Calculated results with some random noise added

According to approximate HSE, Si on Hf's site next to Si on Hf's site in HfZrO4 [Pc] (an ordered alloy) has a binding energy of the complex for neutral defects (> 0 is attractive) of 1 eV.

At the approximate HSE level, Zr_{Sc}–V_{O} in cubic scandium oxide [Ia-3, #206] shows a (2+/+) charge transition level below the CBM of 1.79 eV.

At the approximate HSE level, Lu_{Hf}–V_{O} in monoclinic hafnium oxide [P21/c, #14] shows a binding energy of the complex for Lu_{Hf}^- + V_{O}^+ ⇌ (Lu_{Hf}–V_{O})^0 (> 0 is attractive) of 0.48 eV.

At the approximate HSE level, Si_{In}–H_{i} in zinc-blende indium phosphide shows a binding energy of the complex for Si_{In}^+ + H_{i}^- ⇌ (Si_{In}–H_{i})^0 (> 0 is attractive) of 0.8 eV.

According to approximate r²SCAN, migration of the Si_{Ta}–V_{Ta} pair in WC-type tantalum nitride has a migration energy in the (0 0 1) plane of 3.97 eV.

According to approximate HSE, Ca_{Al}–Y_{Al} in alpha-alumina [R-3c, #167] has a (0/−) charge transition level above the VBM of 0.19 eV.

According to approximate r²SCAN, migration of the Ge_{Ga}–V_{Ga} pair in zinc-blende gallium arsenide (2- charge state) has a ΔEm for 3D migration of 2.35 eV.

According to approximate r²SCAN, migration of the C_{O}–V_{O} pair in rutile titanium dioxide (neutral charge state) (remark: The test that the top is a first-order saddle didn't settle) has a ΔEm for 3D migration of 1.53 eV.

At the approximate r²SCAN level, interstitial B diffusion in hexagonal lanthanum oxide (1- charge state, unpaired electrons: 2) (remark: If the spin changes on the way, to 0 unpaired electrons, the barrier in r2SCAN could be as low as 1.32 eV; If the spin changes on the way, to 0 unpaired electrons, the barrier in HSE06 could be as low as 1.39 eV) shows a migration energy in the (0 0 1) plane of 1.2 eV.

According to approximate r²SCAN, interstitial As diffusion in rhombohedral lithium tantalate (3+ charge state) has a ΔEm for 3D migration of 2.78 eV.

At the approximate HSE level, B_{Ga}–Li_{i} in wurtzite gallium nitride shows a binding energy of the complex for EF at the VBM (> 0 is attractive) of -0.03 eV.

At the approximate HSE level, P_{Se}–Re_{W} in 2H-tungsten diselenide (remark: at or just beyond a band edge in HSE06) shows a (0/−) charge transition level above the VBM of 1.19 eV.

According to approximate r²SCAN, interstitial Ta diffusion in rutile germanium dioxide (3+ charge state) has a ΔEm ([0 0 1] direction) of 3.31 eV.

According to approximate HSE, C on Si's site next to F on O's site in α-quartz SiO2 [P3221] has a binding energy of the complex for C_{Si}^0 + F_{O}^+ ⇌ (C_{Si}–F_{O})^+ (> 0 is attractive) of 2.33 eV.

At the approximate r²SCAN level, migration of the In_{Ca}–V_{Ca} pair in fluorite-type calcium fluoride (1- charge state) shows a ΔEm for 3D migration of 2.07 eV.

At the approximate r²SCAN level, B migration by the interstitial mechanism in Au [Fm-3m] (fcc) shows a ΔEm for 3D migration of 0.56 eV.

According to approximate HSE, B_{C}–Be_{C} in cubic diamond (carbon) has a binding energy of the complex for B_{C}^- + Be_{C}^+ ⇌ (B_{C}–Be_{C})^0 (> 0 is attractive) of 1.86 eV.

According to approximate HSE, P_{C}–F_{i} in 4H-silicon carbide (remark: P_C–F_i(+2) is lower with its parts further apart) has a binding energy of the complex for P_{C}^+ + F_{i}^+ ⇌ (P_{C}–F_{i})^2+ (> 0 is attractive) of -0.95 eV.

According to approximate HSE, W migration by the interstitial mechanism in ZnTe [F-43m] (zinc-blende, charge 0, unpaired electrons: 4) (remark: The search reached its limit of time before it had tried every likely hop, so a lower path is likelier than usual) has a ΔEm for 3D migration of 1.43 eV.

According to approximate HSE, Mg_{Si}–O_{i} in beta-silicon nitride (remark: Mg_Si–O_i can rearrange into a lower defect) has a binding energy of the complex for Mg_{Si}^2- + O_{i}^0 ⇌ (Mg_{Si}–O_{i})^2- (> 0 is attractive) of 0.71 eV.

At the approximate HSE level, Hf_{Zr}–O_{i} in monoclinic zirconia [P21/c, #14] shows a binding energy of the complex for neutral defects (> 0 is attractive) of -0.2 eV.

At the approximate HSE level, Cl_{O}–V_{O} in wurtzite zinc oxide [P63mc, #186] shows a binding energy of the complex for EF at the CBM (> 0 is attractive) of 0.25 eV.

According to approximate r²SCAN, migration of the Ge_{Pt}–V_{Pt} pair in fcc platinum has a ΔEm for 3D migration of 0.67 eV.

At the approximate HSE level, Ge_{Si}–Si_{i} in diamond cubic silicon shows a binding energy of the complex for neutral defects (> 0 is attractive) of 0.17 eV.

According to approximate HSE, O on N's site next to Si on Al's site in wurtzite AlN [P63mc] (remark: at or just beyond a band edge in HSE06) has a (−/2−) charge transition level above the VBM of 5.68 eV.

According to approximate HSE, Cl_{S}–V_{S} in zinc-blende ZnS [F-43m, #216] has a (3+/+) charge transition level above the VBM of 0.64 eV.

According to approximate HSE, Ga_{In}–Ga_{In} in bixbyite indium oxide [Ia-3, #206] has a binding energy of the complex for Ga_{In}^0 + Ga_{In}^0 ⇌ (Ga_{In}–Ga_{In})^0 (> 0 is attractive) of -0.44 eV.

At the approximate HSE level, interstitial P diffusion in rutile tin dioxide (5+ charge state) (remark: r2SCAN's barrier changed by +0.60 eV from the smaller supercell to the larger, so it may not be converged in the cell's size) shows a ΔEm ([0 0 1] direction) of 1.39 eV.

According to approximate HSE, Ge on Y's site next to a vacancy of O in cubic Y2O3 [Ia-3] has a binding energy of the complex for Ge_{Y}^+ + V_{O}^2+ ⇌ (Ge_{Y}–V_{O})^3+ (> 0 is attractive) of 0.63 eV.

According to approximate HSE, interstitial Ag diffusion in zinc-blende cadmium telluride (1+ charge state) has a ΔEm for 3D migration of 0.26 eV.

At the approximate HSE level, Ga on Zn's site next to W on In's site in InGaZnO4 [P2/m] (an ordered alloy) shows a binding energy of the complex for EF at the CBM (> 0 is attractive) of -0.35 eV.

According to approximate HSE, Li on Be's site next to a vacancy of Be in wurtzite BeO [P63mc] (remark: Li_Be–v_Be(+2) can rearrange into a lower defect; the host may rearrange around Li_Be–v_Be(+2); Li_Be–v_Be can rearrange into a lower defect) has a binding energy of the complex for Li_{Be}^+ + V_{Be}^+ ⇌ (Li_{Be}–V_{Be})^2+ (> 0 is attractive) of 0.15 eV.